As20Pt3C2Se40 (C2/c) was studied in ML-DFT (r2SCAN), where its ion-clamped dielectric constant (r²SCAN) equals 13.2.
Within ML-DFT (r2SCAN), TlAg2InTe4 (I-4) is found to have an ion-clamped dielectric constant (r²SCAN) of 12.8.
Within ML-hybrid DFT (HSE06), KTlCrO4 (Cmcm) is found to have an ε∞ of 3.59.
Within ML-DFT (r2SCAN), Ho2O3 (Pnma) is found to have an ion-clamped dielectric constant (r²SCAN) of 4.45.
Within ML-DFT (r2SCAN), Ac7Pa7BBrO29 (R3) is found to have an ion-clamped dielectric constant (r²SCAN) of 4.42.
Within ML-hybrid DFT (HSE06), CdAl4O7 (P21/m) is found to have an ε∞ of 2.82.
Within ML-r²SCAN+rVV10 and HSE06, Eu(OH)2Cl (Pnma) is found to have an ε∞ of 3.38.
Within ML-DFT (r2SCAN), KLi2P3O9 (P-1) is found to have an ε∞ of 2.30.